Surrogate-model predictions

- GaN, +3 state of interstitial Nb atoms, wurtzite: estimated r2SCAN kinetic barrier to long-range diffusion 1.63 eV
- SiGe (F-43m), Cr interstitial [0], ordered zinc-blende: surrogate r2SCAN hopping barrier for long-range diffusion 0.72 eV
- zinc-blende ZnSe, Se-site F with an adjacent Se vacancy in charge state +1: ML-HSE06 migration barrier 2.33 eV
- InGaAs2, vacancy-mediated Se_As (V_As partner) with charge 0, ordered zinc-blende: ML-r2SCAN rate-limiting migration barrier 2.53 eV